ZnGeP2O8 [C2/m] by ML-r²SCAN -> heat of formation -2.12 eV atom⁻¹